Properties predicted by machine learning for known or invented materials (not first-principles results).

ML-r²SCAN+rVV10 gives a-Ti₀.₄La₀.₃₈Ge₀.₂₂O₁.₈₁ (remark: a learned potential made the glass) an energy of formation of -3.18 eV/atom.
ML-r²SCAN+rVV10 gives a-Ge₀.₆₉As₀.₂₂S₀.₀₉ (remark: a learned potential made the glass) an energy of formation of 0.10 eV/atom.
ML-r2SCAN meta-GGA predicts that Nb8Ni2PdSb4 (space group I-42m) has a plasma energy of 2.09 eV.
ML-r2SCAN meta-GGA gives Fe₂Ca₂C₃ (space group Imm2, #44) an estimated VBM–CBM gap of 0.00 eV.
ML-r2SCAN meta-GGA predicts that Ir6Sn5Bi (space group P-62m) has an E_f of -0.17 eV/atom.
ML-r2SCAN meta-GGA gives In₂Ca₂Ge₂Te (space group P6₃mc, #186) a bulk modulus K of 45.9 GPa.
ML-r2SCAN meta-GGA predicts that TiRu₂O₆ (space group P2₁/c, #14) has a high-frequency dielectric constant ε_∞ of 14.2.
ML-PBEsol + spin-orbit coupling gives Pt₂B (space group R3̄m, #166) an electrical resistivity at 300 K of 7.9 μΩ cm.
ML-r2SCAN meta-GGA predicts that a Zr₃Ta gate on a-HfO₂ (remark: a learned potential made the glass) has a work of adhesion W_ad for rigid separation of 3.68 J/m2.
ML-r2SCAN meta-GGA predicts that MnZn₄OTe₄ (space group P1̄, #2) (absolute temperature 300 K) has a phonon thermal conductivity of the isotopically pure crystal of 2.52 W/(m K).
an ML model of a dielectric-dependent hybrid + spin-orbit coupling gives a β-(AlₓGa₁₋ₓ)₂O₃ (x = 0.75)/β-Ga₂O₃ heterostructure on β-Ga₂O₃(2̄01) (remark: this method failed a lab check) a valence band offset of β-Al₁.₅Ga₀.₅O₃ with respect to β-Ga₂O₃ of -0.35 eV.
ML-r2SCAN meta-GGA gives PdSmSb₂ (space group P4/nmm, #129) a plasma energy of 4.16 eV.
ML-r2SCAN meta-GGA gives Sc4Si3O12 (space group C2/m) an ion-clamped dielectric constant (r²SCAN) of 3.52.
ML-HSEsol predicts that NbGa7Sb8 (space group F-43m) has a static dielectric constant ε_0 of 15.8.
ML-r²SCAN+rVV10 gives a-Si₀.₅La₀.₃₁Sc₀.₁₉O₁.₇₅ (remark: a learned potential made the glass) a dens. of 4.10 g/cm^3.
ML-DD-RSH-CAM predicts that Li at an interstitial site in VBa₂N₃ (space group Cmce, #64) (remark: further charges may be stable) has a (1+/0) thermodynamic transition level above the valence band edge of 2.60 eV.
ML-r²SCAN with HSE06 band edges gives Ga at the Sn position in SnSrS₃ (space group Pnma, #62) (at the chemical potential limit most favorable to the defect) (remark: further charges may be stable) a formation energy with the Fermi level at midgap of 1.00 eV.
ML-r²SCAN+rVV10 gives Mg₂Sn(111) with a ZnSe(110) overlayer (remark: this method failed a lab check) a work of separation W_sep of 0.53 J/m2.
ML-HSE06 + spin-orbit coupling gives an InₓGa₁₋ₓAs (x = 0.5)/InₓGa₁₋ₓAs (x = 0.3125) heterostructure on In₀.₃₇₅Al₀.₆₂₅As(001) (remark: this method failed a lab check) a valence band offset of In₀.₅Ga₀.₅As with respect to In₀.₃₁₂₅Ga₀.₆₈₇₅As of 0.00 eV.
ML-r2SCAN meta-GGA gives a RuMg gate on a-ZrO₂ (remark: a learned potential made the glass; this method failed a lab check) a metal gate effective work function of 3.57 eV.
ML-r2SCAN meta-GGA gives Pd₂Sc₂O₇ (space group Fd3̄m, #227) a m_e* of 1.19 m₀.
ML-r²SCAN+rVV10 predicts that the (001) face of Y₄GeAs₂S (space group P2/m, #10) has a WF of 4.19 eV.
an ML model of the study of a defect (r²SCAN+rVV10, against HSE06's band edges) predicts that H at an interstitial site in HgAg₂GeTeS₃ (space group Cm, #8) (remark: further charges may be stable) has a defect formation energy for a midgap Fermi level, minimized over the allowed atomic chemical potentials of 0.92 eV.
ML-r²SCAN+rVV10 with HSE06 band edges predicts that the Ta(110)/BeS(100) interface (remark: this method failed a lab check) has an n-type Schottky barrier height of 1.51 eV.